Rough figures, taken from calculations and perturbed at random.

The binding energy (positive if they attract) (Fermi level at the conduction band's bottom) obtained with approximate hybrid DFT (HSE06) for a silicon-on-hafnium antisite defect next to a titanium-for-hafnium substitution in HfSiO4 (I4_1/amd) (remark: Si_Hf–Ti_Hf(-4) may not be converged) is -0.43 eV.
At the approximate hybrid DFT (HSE06) level, the binding energy (positive if they attract) (Fermi level at the valence band's top) for a substitutional nitrogen impurity next to a substitutional antimony impurity in Si is -0.01 eV.
Next is B substituting for Al, Ga or In at the In0.5Al0.5As/In0.5Ga0.5As(001) interface (sheet concentration of 1.44×10¹⁴ atoms/cm²), where approximate DFT (r2SCAN) puts the energy relative to the main interface site (in place of Ga, in the interior of In0.5Ga0.5As) at about 0.02 eV.
We report the approximate DFT (r2SCAN) unrelaxed work of separation for largely disordered Al3Zr on amorphous HfO2 with 7 O/nm² between them (remark: a learned potential made the glass) as about 2.5 J/m².
If you need the electron barrier from the lower sheet into the upper for 1L-MoS2/1L-ZrS3, approximate r2SCAN+rVV10 with HSE06 band edges gives about 0.00 eV.
Here the valence band offset (AlN less GaN) for the AlN-on-GaN(0001) heterointerface is given by approximate DFT (r2SCAN) as about -0.35 eV.
Turning to H migration by the interstitial mechanism in GeO2 (P42/mnm, rutile, charge +1), the approximate hybrid DFT (HSE06) migration barrier (along [0 0 1]) amounts to 0.44 eV.
With exchange and correlation described by approximate hybrid DFT (HSE06), the metastable transition level below conduction band (+6/+5) for a carbon-for-oxygen substitution next to a sulfur-for-oxygen substitution in monoclinic HfO2 (P2_1/c) (remark: C_O–S_O(+6) may not be converged; a level of C_O–S_O may be missing) is about 3.04 eV.
The predicted metastable transition level above valence band (+3/+2) for a nitrogen-for-oxygen substitution next to an oxygen vacancy in MgO, using approximate DFT (r2SCAN), is about -0.60 eV.
System: the Σ5(310) grain boundary of Mo doped interstitially with S at site 1; functional: approximate DFT (r2SCAN); segregation energy per defect: about -2.74 eV.
We report the approximate DFT (r2SCAN) segregation energy (from the interior of Ge) for P substituting for Ge or Si at the Ge/Si(001) heterointerface (sheet concentration of 0.84×10¹⁴ atoms/cm²) as about -0.2 eV.
The entry for Sn in the Ti matrix (T = 600 K) records the approximate DFT (r2SCAN) free energy of segregation to grain boundaries as about -0.39 eV.
For the migration barrier (in all three dimensions) of Cr(i) migration in Si (singly positive, unpaired electrons: 5), approximate hybrid DFT (HSE06) yields about 0.51 eV.
Next is Tl in place of Ge or Si at the interface of Ge on Si0.25Ge0.75(001) (1.59×10¹⁴ per cm²) (remark: the alloy is an ordered stand-in), where approximate DFT (r2SCAN) puts the segregation energy (from the interior of Si0.25Ge0.75) at -0.1 eV.
Question: For the GaN(0001)–TaC interface (remark: this method failed its lab check), what is the hole barrier in approximate r2SCAN with HSE06 band edges? Answer: 1.9 eV.
Here the unrelaxed work of separation for Nb3Zr on amorphous HfO2 (remark: a learned potential made the glass) is given by approximate DFT (r2SCAN) as 3.14 J/m².
We report the approximate hybrid DFT (HSE06) binding energy (positive if they attract) (Fermi level at mid-gap) for a gallium-for-zirconium substitution next to a silicon-for-zirconium substitution in monoclinic ZrO2 (P2_1/c) as 0.6 eV.
